A fitted model's guesses for real and hypothetical materials (not simulated directly).

With ML-HSE06, we obtain for BaZnAsF [P4/nmm] an estimated band gap of 0.97 eV. With ML-r2SCAN on a learned potential's paths, we obtain for Zn vacancy migration in Ti5Zn8 [Fm-3m, #225] (path: the easiest) a migration barrier of 0.51 eV. With ML-r2SCAN+rVV10, we obtain for LaPt2(100) (Fd-3m)/AgIn5Se8(001) (P-42m) (remark: this method failed a lab check) a work of separation of 2.00 J/m². Calculations on Ba2In3Pd2 [Fdd2, #43] with ML-r²SCAN yield a bulk modulus of 46.7 GPa. With ML-r²SCAN, we obtain for a-HfAlON (32.8 at.% Hf, 2.5 at.% Al, 55.7 at.% O and 9.1 at.% N) (remark: a learned potential made the glass) a static dielectric constant of 20.3. With ML-r2SCAN+rVV10, we obtain for BN(0001) (P6_3/mmc)/SrUO4(01-12) (R-3m) (remark: this method failed a lab check) a work of separation of 0.44 J/m². Calculations on Sr2DyInO5 [Cmc21] with ML-r²SCAN yield a mean electron effective mass of 0.41 electron masses. With ML-r²SCAN, we obtain for Y3CoMo4C6 [Cm] a resistivity at 300 K of 115 μΩ cm.